Surrogate-model predictions

ML-predicted HSE06 gives Al_int in charge state -1 in HfO2 (monoclinic) a rate-limiting migration barrier of 2.18 eV.
surrogate r2SCAN predicts that interstitial C with charge -2 in zinc-blende ZnSe has a long-range migration barrier of 1.03 eV.
ML-estimated r2SCAN predicts that Si migration by the interstitial mechanism in BAs [F-43m] (zinc-blende, charge +4) has a diffusion barrier of 2.52 eV.
ML-r2SCAN predicts that Sb(i) with charge -1 in YF3 (orthorhombic) has an energy barrier for diffusion (excluding formation) of 0.62 eV.
ML-predicted r2SCAN predicts that Mo interstitial, q = +2 in In2O3 [Ia-3] (bixbyite) has a migration enthalpy of 1.65 eV.
ML-estimated r2SCAN gives interstitial Cu in the +1 charge state in Sc2O3 (bixbyite) a migration barrier of 0.89 eV.
ML-predicted r2SCAN predicts that N_int in charge state -1 in CdTe [F-43m] (zinc-blende) has a migration energy of 0.9 eV.
ML-predicted r2SCAN predicts that Pd(i) in charge state +2 in Ga2O3 (β-phase) has a kinetic barrier to long-range diffusion of 0.83 eV.